Surrogate-model predictions for real and hypothetical materials.

ML-r2SCAN meta-GGA gives tetragonal Zr15Ti7S2O50 [I4/mmm] a high-frequency dielectric constant ε_∞ (r2SCAN) of 4.9.
ML-r²SCAN and r²SCAN+rVV10 predicts that cubic KCrP2SeS6 [F-43m] has an ε_inf of 5.0.
ML-r2SCAN meta-GGA predicts that orthorhombic Hf(SiN2)2 [Fddd] has a high-frequency dielectric constant ε_∞ (r2SCAN) of 5.8.
ML-HSE06 hybrid DFT predicts that monoclinic AcNbO4 [P2/c] has an ε_inf of 4.1.